Estimates, from a fitted model

# ML-estimated energy gap [electron volts]
P2₁/c Mn₀.₄Cd₀.₆H₈C₂S₂I₂N₄ 2.98
Sc0.15Al0.85N 5.34
Sr₀.₆Cu₀.₄SeO₄ 3.04
P2₁/c Tc₀.₇Re₀.₃O₃F 2.70
Ca₁.₉₆Ba₀.₀₄CoGe₂S₆O 2.57
Sm8PdTe13Cl 0.66
SnZnCaS₄ 2.61
EuO₂ 2.31
Zn₀.₇₇Hg₀.₂₃Se 1.51
Zn₀.₈₅Cu₀.₁₅I₂O₆ 2.77
Ti₂VCeO₈ 2.07
Co₀.₅₄Cu₀.₄₆Fe₂O₄ 1.50
Zr₀.₅Cu₁.₅ZnSnS₄ 1.39
SbInO₄ 3.54
In₅Zn₄KSe₁₂ 1.94
K₂CdSe₄Si 2.87